Surrogate-model predictions

ML-estimated HSE06 run on 3C-SiC, substitutional La on the Si sublattice diffusing with a Si vacancy with charge -2 finished: energy barrier for diffusion (excluding formation) = 4.1 eV
ML-predicted HSE06 run on LaAlO3 (R-3c), 0 state of Ni on interstitial sites, rhombohedral finished: energy barrier for diffusion (excluding formation) = 1.26 eV